A fitted model's guesses for real and hypothetical materials.

With ML-r2SCAN+rVV10, we obtain for C<sub>4</sub>H<sub>9</sub>NO<sub>3</sub> in P2<sub>1</sub>2<sub>1</sub>2<sub>1</sub> a hole effective mass of 9.2 m0.

With ML-DFT-r2SCAN, we obtain for a (1 1 0)-oriented surface of Ag2 Mn1 Se4 Si1 in Pmn2<sub>1</sub> a surface energy per unit area of 0.19 J m⁻².

Calculations on a (1 4 1)-oriented surface of Ba2 Mg1 P2 in Ibam with an ML model of the study of adsorption in HSE06+D4 (starting from r2SCAN+rVV10's structures) yield a HSE06-D4 E<sub>ad</sub> of O of -0.21 eV.

With ML-DFT-r2SCAN, we obtain for RbK2LuV2O8 in P-3m1 an estimated energy band gap of 3.80 eV.